Estimated by a model fitted to DFT

Ta2Si(101) (I4/mcm)/Ba2HfS4(001) (I4/mmm) junction / ML-r²SCAN+rVV10 (remark: this method failed a lab check: work of separation) / separation work 1.4 J/m2
ZrPtGe(001) (Pnma)/SrPd2(100) (Fd-3m) junction / ML-r²SCAN+rVV10 / separation work 2.66 J/m2
RbNdS2(0001) (R-3m)/GeAsSe(001) (Pnna) junction / ML-r²SCAN+rVV10 / separation work 0.27 J/m2
Pb(111) deposited on LaB6(111) (calcium hexaboride type) / ML-r²SCAN+rVV10 (remark: this method has passed no lab check, and failed one on pairs that react) / ideal work of separation (W_sep) 0.81 J/m2
I4/mcm Pt3Ge(101) on P42/mnm MgF2(101) / ML-r²SCAN+rVV10 (remark: this method failed a lab check: work of separation) / separation work 0.6 J/m2
Pnma PtGe(001) on P63/mmc Mg(0001) / ML-r²SCAN+rVV10 / separation work 1.83 J/m2
AgIn5Se8(001) (P-42m)/SrSnO3(010) (Pnma) junction / ML-r²SCAN+rVV10 / separation work 0.61 J/m2
Hf5Te4(110) (I4/m)/Er(10-10) (P6_3/mmc) junction / ML-r²SCAN+rVV10 / separation work 1.72 J/m2
Pt(001) on VSi-ended V3Si(001) (A15 structure) / ML-r²SCAN+rVV10 (remark: this method has passed no lab check, and failed one on pairs that react) / ideal work of separation (W_sep) 5.32 J/m2
P6/mmm TiB2(10-12) on I4/mmm NbPd3(001) / ML-r²SCAN+rVV10 / separation work 4.45 J/m2
NbC(100) (Fm-3m)/LaCu2(0001) (P6/mmm) junction / ML-r²SCAN+rVV10 / separation work 2.17 J/m2
Nb5Ge3(211) (I4/mcm)/Ba2OTe(001) (P4/nmm) junction / ML-r²SCAN+rVV10 (remark: this method failed a lab check: work of separation) / separation work 0.7 J/m2
Cu3Sn(100) (Pmmn)/TaNi2(001) (I4/mmm) junction / ML-r²SCAN+rVV10 / separation work 3.37 J/m2
PbTiO3(100) (P4mm)/AlInAs2(100) (P-4m2) [zincblende (110)] junction / ML-r²SCAN+rVV10 / separation work 1 J/m2
PtTe(0001) (R-3m)/CaAl4O7(100) (C2/c) junction / ML-r²SCAN+rVV10 (remark: this method failed a lab check: work of separation) / separation work 0.4 J/m2
SnS2(0001) (P-3m1)/CuSbS2(001) (Pnma) junction / ML-r²SCAN+rVV10 / separation work 0.37 J/m2
Er(10-10) (P6_3/mmc)/NbAu2(10-10) (P6/mmm) junction / ML-r²SCAN+rVV10 / separation work 3.81 J/m2
SrSn(001) (Cmcm)/HoHg(100) (Pm-3m) junction / ML-r²SCAN+rVV10 / separation work 1.64 J/m2
PtGeSe(010) (Pca2_1)/FeSe2(101) (Pnnm) junction / ML-r²SCAN+rVV10 / separation work 1.13 J/m2
I4/mmm Mn3Ga(001) on Pm-3n V3Sb(100) / ML-r²SCAN+rVV10 / separation work 3.64 J/m2
Bi2S3(100) (Pnma)/PtO2(100) (Pnnm) junction / ML-r²SCAN+rVV10 / separation work 1.24 J/m2
In(110) (I4/mmm)/ZnSiAs2(110) (I-42d) junction / ML-r²SCAN+rVV10 (remark: this method failed a lab check: work of separation) / separation work 0.9 J/m2
Cmcm FeAl6(100) on P-4m2 InGaSb2(100) [zincblende (110)] / ML-r²SCAN+rVV10 (remark: this method failed a lab check: work of separation) / separation work 1.25 J/m2
TiB(001) (Pnma)/Ba2ZrO4(001) (I4/mmm) junction / ML-r²SCAN+rVV10 (remark: this method failed a lab check: work of separation) / separation work 1.59 J/m2